However they are worded, all statements below give machine-learned estimates of the named method's results, not calculations or measurements. Some random noise has been added.

Estimated HSE06 defect-defect binding energy for the 1NN complex of substitutional Co on the In site with La occupying one In site in In2O3 (Ia-3) (remark: all defects neutral): 0.31 eV.
The estimated r2SCAN+rVV10 number for the interfacial work of separation of Sr(001) on rock salt-type ZrC(001) with F impurities at 4.9e14 cm⁻² between them (remark: this method has passed no lab check, and failed one on pairs that react) is 1.1 J/m2.
The estimated r2SCAN data give the segregation energy (best interface site versus semiconductor bulk, negative values favour pile-up) for the Ru_i defect placed at the ScZn-on-Si(001) interface (remark: an idealized interface) as -2.7 eV.
Within the estimated HSE06 approximation, the interstitial detachment energy (cost of moving the added interstitial far from the cluster, all species neutral) for an interstitial W atom trapped by a vacancy decorated with four Sb on adjacent substitutional sites in Ge takes the value about 1.5 eV.
At the estimated r2SCAN level, the work of adhesion (energy per area to part the interface into relaxed surfaces, leaving the impurity where the energy is lower) for In(101) bonded to Hf-ended SrHfO3(101) (orthorhombic perovskite structure) with an amount of Cl equivalent to 0.57 ML in between (remark: not checked against measurements) is 0.73 J/m².
For Zr occupying one Hf site as a nearest neighbour of interstitial C in polar orthorhombic HfO2, the pair binding energy (energy of the isolated neutral defects minus that of the neutral pair) at the estimated HSE06 level of theory is 0.7 eV.
The entry for substitutional N at the boundary between Si(001) and a film of YRh (relaxed from COD 2310893) (remark: an idealized interface) records the estimated r2SCAN interface segregation energy (lowest-energy interface site minus semiconductor bulk site) as about -2.4 eV.
System: ScB2(10-11) (aluminium diboride structure) covered first with C at an areal density of 8.4 nm^-2 and then with Cu(001) (remark: not checked against measurements); functional: estimated r2SCAN; relaxed work of separation (cost per unit area of detaching the film, with the impurity on the more favourable face): about 2.5 J/m2.
The pair binding energy that estimated HSE06 assigns to As occupying one O site and the Fe interstitial on neighbouring sites in InGaZnO4 (P2/m) (remark: all defects neutral) is 2.1 eV.
The estimated r2SCAN+rVV10 value of the relaxed work of separation (cost per unit area of detaching the film, with the impurity on the more favourable face) for Au(111) deposited over Cl at 3/4 monolayer coverage on K-ended KMgF3(001) (cubic perovskite structure) (remark: this method failed a lab check: a work of adhesion's change between two substrates) is 0.3 J/m2.
Using estimated HSE06, we find that the pairwise binding energy for a single Si vacancy adjacent to Zr at a site normally held by Si in SiGe (remark: all defects neutral) is about 2.9 eV.
System: the vacancy-centred GeV cluster in Si (Fd-3m) with one Cl atom in an interstitial position attached; functional: estimated HSE06; trapping energy (energy released when the neutral cluster binds one more neutral interstitial): 3.8 eV.
In the estimated HSE06 description of the P-on-N substitution as a nearest neighbour of a single Ag interstitial in Si3N4, the pairing energy (isolated neutral defects minus neutral pair, positive if bound) is 1.0 eV.
We consider a pair of adjacent defects in GaP (F-43m) comprising F substituting for P and an extra Au atom between lattice sites, for which the estimated HSE06 neutral complex binding energy is 3.4 eV.
